# Output of a DFT surrogate (not simulated directly)

Calculations on lutetium titanium rhodium arsenide (LuTi3Rh3As4) in #187 with ML-r2SCAN yield a G of 64 GPa.
With ML-r²SCAN+rVV10, we obtain for non-crystalline (TiO2)0.75(ZrO2)0.25 (remark: a learned potential made the glass) an E of 129 GPa.
With ML-r2SCAN, we obtain for a TiSb2/diamond(100) stack an areal energy density of the interface of 3.93 J/m2.
With ML-r²SCAN+U, we obtain for magnesium vanadium oxide (Mg6VO7) in #148 (remark: without LO-TO splitting) a maximum zone-center phonon frequency (no LO-TO splitting) of 613 cm^-1.
With ML-r²SCAN+rVV10, we obtain for non-crystalline Co40Ge12Te5Se43 (remark: a learned potential made the glass) a formation energy per atom of -0.20 eV/atom.
Calculations on N20H36Si2 in P-1 with ML-r²SCAN+rVV10 yield a bulk modulus B0 of 19.2 GPa.
Calculations on a β-Ga2O3/β-(In0.25Ga0.75)2O3 heterostructure on β-Ga2O3(010) with an ML model of a dielectric-dependent hybrid + spin-orbit coupling (remark: this method failed a lab check) yield a conduction band discontinuity ΔEc (positive if higher in the second layer) of -0.51 eV.
With ML-r²SCAN+rVV10 with HSE06 band edges, we obtain for rhombohedral CdCl2(0001) covered by rhombohedral Ti5Al2C3(0001) (remark: this method failed a lab check) a barrier height ΦBn of 0.65 eV.
With ML-r2SCAN, we obtain for a largely disordered Y3Rh/a-HfO2 gate stack (remark: a learned potential made the glass; this method failed a lab check) an effective workfunction Φ_eff of 3.33 eV.
With ML-r²SCAN+rVV10, we obtain for amorphous La55Ba34Si11 oxide (remark: a learned potential made the glass) a mass per unit volume of 5.65 g cm⁻³.
Calculations on amorphous P42H25C33 at 1.921 g/cm³ with ML-r²SCAN+rVV10 (remark: a learned potential made the glass) yield an E of 84 GPa.
Calculations on the (010) surface of YGa2Sn2 in Cmcm with ML-r²SCAN+rVV10 yield a workfunction of 4.35 eV.
Calculations on non-crystalline Ge57Sb14Te29 with ML-r²SCAN with HSE06's shift (remark: a learned potential made the glass; this method failed a lab check) yield an estimated Tauc gap of 0.31 eV.
Calculations on N on Ga's site in GaB3N4 in P-43m (in the growth that favours it most) with ML-r²SCAN with HSE06 band edges (remark: further charges may be stable) yield an E_form (EF at midgap) of 8.49 eV.
Calculations on the cubic BN(110)/orthorhombic FeP2(101) heterointerface with ML-r²SCAN+rVV10 with HSE06 band edges yield a valence band discontinuity ΔEv (positive if higher in the film) of -1.82 eV.
With ML-HSE06 + spin-orbit coupling, we obtain for Al0.5Ga0.5As/In0.5Ga0.5P0.75Sb0.25 on In0.125Ga0.875As(001) (remark: this method failed a lab check) a conduction band discontinuity ΔEc (positive if higher in the second layer) of -0.30 eV.
Calculations on magnesium osmium hydride (Mg2OsH4) in #63 with ML-r2SCAN (remark: without LO-TO splitting) yield a maximum zone-center phonon frequency (no LO-TO splitting) of 1995 cm^-1.
With ML-HSE06 + spin-orbit coupling, we obtain for an AlAsP (56.25% P)/GaAs heterostructure on Al0.6875Ga0.3125P0.625Sb0.375(110) (remark: this method failed a lab check) a conduction band discontinuity ΔEc (positive if higher in the second layer) of -0.04 eV.
With ML-r2SCAN, we obtain for VFe2Rh in F-43m a plasma frequency of 3.79 eV.
Calculations on C15H13Cl2NOS in P-1 with ML-HSE06 yield an estimated bandgap of 3.86 eV.
Calculations on Sr4Se3S in R-3m with ML-r2SCAN yield a high-frequency dielectric constant ε∞ (r2SCAN) of 4.59.
With ML-r2SCAN, we obtain for a-Fe60Ni23B17 (remark: a learned potential made the glass; the modulus is about 15% above a fully relaxed glass's) an E of 157 GPa.
Calculations on Dy2Y2CI3Cl5 in P321 with ML-r²SCAN+rVV10 yield an enthalpy of formation of -2.09 eV/atom.
With ML-r2SCAN, we obtain for Sc4MgP4S in #139 an estimated bandgap of 0.00 eV.
Calculations on WSeS in #160 with ML-r²SCAN+rVV10 yield an average linear thermal expansivity at T = 300 K of 7.0 10⁻⁶/K.
With an ML model of the study of adsorption in HSE06+D4 (starting from r²SCAN+rVV10's structures), we obtain for the (221) surface plane of Hf3Mn2Cu intermetallic in #123 an O* adsorption energy ΔE_ads (hybrid DFT, HSE06+D4) of -3.06 eV.
Calculations on Pr6YMg3Ge6Ir13 in #166 with ML-PBEsol (remark: 4f levels left out) yield an estimated bandgap of 0.00 eV.
With ML-HSE06, we obtain for CsMgGaH6 in Imma an estimated bandgap of 3.62 eV.
With ML-r²SCAN+rVV10, we obtain for C4H14O2N2Pd in #14 a hole effective mass mh* of 10.0 m₀.
Calculations on yttrium tantalum copper silicide (Y2Ta3Cu6Si) in #227 with ML-r2SCAN yield a resistivity ρ at 300 K of 126 micro-ohm cm.
Calculations on cesium niobium antimonide (Cs6NbSb3) in #11 with ML-r²SCAN+rVV10 yield an enthalpy of formation of -0.51 eV/atom.
With ML-r2SCAN, we obtain for the (100) surface of Hf2Cr2Nb3 in C2/m a workfunction of 3.64 eV.